At the ML-r2SCAN+rVV10 level, amorphous B$_{19.7}$Al$_{12.4}$Zr$_{4.6}$Ti$_{1.9}$O$_{61.3}$ (remark: a learned potential made the glass) shows a per-atom formation energy of -2.92 eV/atom.
According to ML-r2SCAN+rVV10, amorphous Ta$_{21.4}$Hf$_{6.6}$La$_{2.1}$O$_{69.9}$ (remark: a learned potential made the glass) has a per-atom formation energy of -3.23 eV/atom.
At the ML-r2SCAN+rVV10 level, amorphous Pb86W14 oxide (remark: a learned potential made the glass) shows a per-atom formation energy of -1.50 eV/atom.
At the ML-r2SCAN level, amorphous Co65Ni23Y12 (remark: a learned potential made the glass) shows a per-atom formation energy of 0.01 eV/atom.
According to ML-r2SCAN+rVV10, amorphous (Sn$_{0.6}$Ge$_{0.26}$Ti$_{0.14}$)O$_2$ (remark: a learned potential made the glass) has a per-atom formation energy of -1.91 eV/atom.
At the ML-r2SCAN+rVV10 level, amorphous tin-sulfur (39 at.% Sn and 61 at.% S) (remark: a learned potential made the glass) shows a per-atom formation energy of -0.32 eV/atom.
According to ML-r2SCAN+rVV10, amorphous In56Si20Al18Fe6 oxide (remark: a learned potential made the glass) has a per-atom formation energy of -2.32 eV/atom.
At the ML-r2SCAN+rVV10 level, amorphous boron-carbon-nitrogen (53 at.% B, 23 at.% C and 24 at.% N, 3.231 g/cm3) (remark: a learned potential made the glass) shows a per-atom formation energy of -0.13 eV/atom.
At the ML-r2SCAN+rVV10 level, amorphous copper-silicon-arsenic-tellurium (6 at.% Cu, 28 at.% Si, 15 at.% As and 51 at.% Te) (remark: a learned potential made the glass) shows a per-atom formation energy of 0.05 eV/atom.
At the ML-r2SCAN+rVV10 level, amorphous Si40Ti31Nb29 oxide (remark: a learned potential made the glass) shows a per-atom formation energy of -3.00 eV/atom.
At the ML-r2SCAN+rVV10 level, amorphous silicon lanthanum zinc oxynitride (Si0.71La0.18Zn0.11O0.881N0.612) (remark: a learned potential made the glass) shows a per-atom formation energy of -2.22 eV/atom.
At the ML-r2SCAN+rVV10 level, amorphous silicon-carbon-oxygen-hydrogen (11 at.% Si, 68 at.% C, 6 at.% O and 15 at.% H, 3.156 g/cm3) (remark: a learned potential made the glass) shows a per-atom formation energy of 0.28 eV/atom.
At the ML-r2SCAN+rVV10 level, amorphous Zn41As6Sb53 (remark: a learned potential made the glass) shows a per-atom formation energy of 0.00 eV/atom.
According to ML-r2SCAN+rVV10, amorphous Sn$_{17.4}$Zn$_{8.1}$Si$_{5.9}$Ga$_{5.5}$O$_{63}$ (remark: a learned potential made the glass) has a per-atom formation energy of -1.95 eV/atom.
According to ML-r2SCAN+rVV10, amorphous B$_{24.5}$Si$_{15}$O$_{47.8}$N$_{12.7}$ (remark: a learned potential made the glass) has a per-atom formation energy of -2.28 eV/atom.
At the ML-r2SCAN+rVV10 level, amorphous Si$_{26.8}$B$_{12.8}$Zr$_{1.6}$O$_{24.1}$N$_{34.7}$ (remark: a learned potential made the glass) shows a per-atom formation energy of -1.70 eV/atom.
At the ML-r2SCAN+rVV10 level, amorphous C41Si59 at 2.547 g/cm³ (remark: a learned potential made the glass) shows a per-atom formation energy of 0.27 eV/atom.
According to ML-r2SCAN+rVV10, amorphous tantalum-germanium-silicon-tellurium (14 at.% Ta, 21 at.% Ge, 30 at.% Si and 35 at.% Te) (remark: a learned potential made the glass) has a per-atom formation energy of -0.01 eV/atom.
At the ML-r2SCAN+rVV10 level, amorphous In$_{12.9}$Zn$_{11.3}$Zr$_{10.1}$Ga$_6$O$_{59.8}$ (remark: a learned potential made the glass) shows a per-atom formation energy of -2.30 eV/atom.
At the ML-r2SCAN+rVV10 level, amorphous zirconium-carbon-hydrogen (68 at.% Zr, 18 at.% C and 14 at.% H, 2.048 g/cm3) (remark: a learned potential made the glass) shows a per-atom formation energy of -0.27 eV/atom.
According to ML-r2SCAN+rVV10, amorphous Sn68Mg27Al5 oxide (remark: a learned potential made the glass) has a per-atom formation energy of -2.06 eV/atom.
According to ML-r2SCAN+rVV10, amorphous Ti85Ir12Ta3 oxide (remark: a learned potential made the glass) has a per-atom formation energy of -3.09 eV/atom.
According to ML-r2SCAN+rVV10, amorphous copper-boron-hydrogen (36 at.% Cu, 32 at.% B and 32 at.% H, 2.031 g/cm3) (remark: a learned potential made the glass) has a per-atom formation energy of 0.20 eV/atom.
At the ML-r2SCAN+rVV10 level, amorphous Si$_{0.636}$N$_{0.364}$:H (12 at.% H, 2.709 g/cm3) (remark: a learned potential made the glass) shows a per-atom formation energy of -0.44 eV/atom.
According to ML-r2SCAN, amorphous tantalum-hafnium-gallium (69 at.% Ta, 22 at.% Hf and 9 at.% Ga) (remark: a learned potential made the glass) has a per-atom formation energy of 0.10 eV/atom.
At the ML-r2SCAN+rVV10 level, amorphous In$_{33}$Ge$_{3.2}$Zn$_2$Bi$_{1.6}$O$_{60.2}$ (remark: a learned potential made the glass) shows a per-atom formation energy of -1.77 eV/atom.
At the ML-r2SCAN level, amorphous iron-yttrium-phosphorus (59 at.% Fe, 20 at.% Y and 21 at.% P) (remark: a learned potential made the glass) shows a per-atom formation energy of -0.34 eV/atom.
According to ML-r2SCAN, amorphous cobalt-zirconium-silicon (77 at.% Co, 14 at.% Zr and 9 at.% Si) (remark: a learned potential made the glass) has a per-atom formation energy of -0.09 eV/atom.
At the ML-r2SCAN+rVV10 level, amorphous Sn42Zn25Ga17In16 oxide (remark: a learned potential made the glass) shows a per-atom formation energy of -1.77 eV/atom.
At the ML-r2SCAN+rVV10 level, amorphous Ti61B39 oxynitride with 36% N (remark: a learned potential made the glass) shows a per-atom formation energy of -2.31 eV/atom.
According to ML-r2SCAN+rVV10, amorphous Ti75Sr17Al8 oxide (remark: a learned potential made the glass) has a per-atom formation energy of -3.35 eV/atom.
At the ML-r2SCAN level, amorphous Zr75W9Y16 (remark: a learned potential made the glass) shows a per-atom formation energy of 0.19 eV/atom.